Approximate values from a learned model for real and hypothetical materials:

ML-r2SCAN gives Bi3InNb4O16 (P1) a conduction-band density-of-states effective mass of 4.0 m0.

ML-r2SCAN predicts that ordered Ba0.4Sr0.6HgPdO4 (Cmm2) has a conduction-band density-of-states effective mass of 1.13 m0.

ML-r2SCAN+rVV10 predicts that Cs2P2Se6 (Immm) has a conduction-band density-of-states effective mass of 1.17 m0.

ML-r2SCAN+rVV10 gives C12H30Cl3CoAs6 (R-3) a conduction-band density-of-states effective mass of 8.4 m0.

ML-r2SCAN+U gives K2ZrWO6 (R3) a conduction-band density-of-states effective mass of 4.6 m0.

ML-r2SCAN+rVV10 gives ordered SrZr0.5Ti0.5Se3 (Pnma) a conduction-band density-of-states effective mass of 1.86 m0.

ML-r2SCAN+rVV10 gives C7H5Cl2NO (Cc) a conduction-band density-of-states effective mass of 5.8 m0.

ML-r2SCAN gives BaGeF6 (Fm-3m) a conduction-band density-of-states effective mass of 0.67 m0.

ML-r2SCAN+rVV10 gives GaN3H7S2 (P-1) a conduction-band density-of-states effective mass of 0.79 m0.

ML-r2SCAN predicts that K2ZnPb3O12 (C2/m) has a conduction-band density-of-states effective mass of 0.78 m0.

ML-r2SCAN+rVV10 predicts that ordered Ba0.2Sr0.8S (C2/m) has a conduction-band density-of-states effective mass of 1.03 m0.

ML-r2SCAN gives PdF4 (P212121) a conduction-band density-of-states effective mass of 9.4 m0.

ML-r2SCAN+rVV10 gives Rb2HfI2O4 (I4/mmm) a conduction-band density-of-states effective mass of 1.06 m0.

ML-r2SCAN predicts that Rb4MgCaSn2 (C2/m) has a conduction-band density-of-states effective mass of 0.30 m0.

ML-r2SCAN+rVV10 gives RbCeBr5 (C2/c) a conduction-band density-of-states effective mass of 39 m0.

ML-r2SCAN gives Tl2Sc2Am2O7 (P-3m1) a conduction-band density-of-states effective mass of 3.8 m0.